| Crystal | Method | Remark | Result |
|---|---|---|---|
| Zn0.875Cd0.125Se0.3125Te0.6875/InAs1−xPx (x = 0.9375) heterostructure on a (110) ZnTe substrate | ML-HSE06 with spin–orbit coupling | this method failed a lab check | VBO (Zn0.875Cd0.125Se0.3125Te0.6875 − InAs0.0625P0.9375) 0.05 eV |
| MgS1−xSex (x = 0.75)/ZnxCd1−xSe (x = 0.4375) heterostructure on a (110) Ge substrate | ML-HSE06 with spin–orbit coupling | this method failed a lab check | VBO (MgS0.25Se0.75 − Zn0.4375Cd0.5625Se) -1.03 eV |
| Ge1−xSnx (x = 0.0625)/ZnxMg1−xSe (x = 0.9375) heterostructure on a (001) AlAs0.875Sb0.125 substrate | ML-HSE06 with spin–orbit coupling | this method failed a lab check | VBO (Ge0.9375Sn0.0625 − Zn0.9375Mg0.0625Se) 1.60 eV |
| Hg0.1875Zn0.8125S0.375Te0.625/ZnTe on InP(001) | ML-HSE06 with spin–orbit coupling | this method failed a lab check | VBO (Hg0.1875Zn0.8125S0.375Te0.625 − ZnTe) -0.29 eV |